Estimates from a network trained on simulations for real and hypothetical materials (not calculations):

Calculations on amorphous Si46Al36Sc18 oxide with ML-DFT (r2SCAN) (remark: a learned potential made the glass) yield a formation energy per atom of -3.1 eV/atom.
Calculations on amorphous Ga31Si10Te45Se14 with ML-r²SCAN+D3 (remark: a learned potential made the glass) yield a formation energy per atom of -0.3 eV/atom.
With ML-DFT (r2SCAN), we obtain for amorphous La60Si32Ti8 oxide (remark: a learned potential made the glass) a formation energy per atom of -3.5 eV/atom.
Calculations on non-crystalline SiAlOxNy (Si:Al = 52:48, O:N = 90:10) with ML-DFT (r2SCAN) (remark: a learned potential made the glass) yield a formation energy per atom of -2.8 eV/atom.
Calculations on non-crystalline SiYLaOxNy (Si:Y:La = 49:49:2, O:N = 60:40) with ML-DFT (r2SCAN) (remark: a learned potential made the glass) yield a formation energy per atom of -2.6 eV/atom.
With ML-DFT (r2SCAN), we obtain for amorphous Y46Ti29Sc25 oxide (remark: a learned potential made the glass) a formation energy per atom of -3.4 eV/atom.
With ML-r²SCAN+D3, we obtain for non-crystalline Si₀.₂As₀.₁₈S₀.₆₂ (remark: a learned potential made the glass) a formation energy per atom of -0.4 eV/atom.
With ML-r²SCAN+D3, we obtain for non-crystalline Ga₀.₀₆Ge₀.₃₅Si₀.₂₁S₀.₃₈ (remark: a learned potential made the glass) a formation energy per atom of -0.2 eV/atom.
With ML-r²SCAN+D3, we obtain for non-crystalline Ge₀.₂₂As₀.₂₅Se₀.₁₉S₀.₃₄ (remark: a learned potential made the glass) a formation energy per atom of -0.1 eV/atom.
With ML-DFT (r2SCAN), we obtain for amorphous Al43Ge40Mg17 oxide (remark: a learned potential made the glass) a formation energy per atom of -2.6 eV/atom.
With ML-r²SCAN+D3, we obtain for amorphous As20Ge18Si7Se24Te31 (remark: a learned potential made the glass) a formation energy per atom of 0.0 eV/atom.
With ML-DFT (r2SCAN), we obtain for non-crystalline SiScLaTiOxNy (Si:Sc:La:Ti = 79:10:5:6, O:N = 63:37) (remark: a learned potential made the glass) a formation energy per atom of -2.3 eV/atom.